README: all listed values are machine-learned estimates of what the stated method would give and should not be cited as calculations or measurements. Some random noise has been added.

When the Pd(111)-on-TiN(001) (rock salt structure) interface carrying F at a dose of 9.0e14 cm^-2 (remark: not checked against measurements) is treated with ML-predicted r2SCAN, the work of adhesion (energy per area to part the interface into relaxed surfaces, leaving the impurity where the energy is lower) is about 0.3 J/m².
With exchange and correlation described by ML-predicted r2SCAN, the work of separation after relaxation for a film of Cu(001) on MgB2(10-11) (aluminium diboride structure) with S at a dose of 9.9e14 cm^-2 at the interface (remark: not checked against measurements) is 1.6 J/m2.
The ML-predicted r2SCAN+rVV10 impurity-modified work of separation for the Co(0001)/fluorite-type ThO2(111) boundary decorated with F at 1/2 monolayer coverage (remark: this method failed a lab check: a work of adhesion's change between two substrates) is 0.90 J/m2.
Applied to an overlayer of Ir(111) on Nb2O5(110) (B-type pentoxide structure) with Si at an areal density of 8.2 nm^-2 at the buried interface (remark: not checked against measurements), ML-predicted r2SCAN gives the relaxed film-substrate work of separation as 1.46 J/m².
System: a film of Na(110) on litharge-type SnO(001) with 7.8e14 Al atoms per square centimetre at the interface (remark: not checked against measurements); functional: ML-predicted r2SCAN; work of separation: 0.1 J/m².
The ML-predicted r2SCAN+rVV10 prediction for the film-substrate work of separation (including relaxation, with the impurity remaining on the surface where it is more stable) of the Ag(001)/TeO2(101) (paratellurite structure) boundary decorated with 3.5e14 Mg atoms per square centimetre (remark: this method failed a lab check: a work of adhesion's change between two substrates) is about 0.76 J/m2.
Within the ML-predicted r2SCAN approximation, the relaxed interfacial work of separation for the Rh(111)/La2SiO5(100) (X1 oxyorthosilicate structure) stack with H at 2.9 atoms per nm² between the layers (remark: not checked against measurements) takes the value about 0.6 J/m2.
What does ML-predicted r2SCAN give for the work of separation (relaxed separated slabs minus the joined interface, per unit area, with the impurity on its preferred side) of Ta(110)/HfC(001) (rock salt structure) with 13.1 Mg atoms per square nanometre between film and substrate (remark: not checked against measurements)? 1.7 J/m2.
